Predictions of a model fitted to DFT for possibly hypothetical materials (not simulated directly).

[ML-r2SCAN with HSE06's shift] glassy 84TiO2·16SrO (remark: a learned potential made the glass; this method failed a lab check): estimated E_Tauc = 4.14 eV